Surrogate-model predictions

compound & functional & remark & ideal work of separation (W$_{sep}$) [J m-2] \\
\hline
Fddd TiGe2(111) on Cmcm BaZnOS(010) & estimated r2SCAN+rVV10 & this method failed a lab check: work of separation & 0.5 \\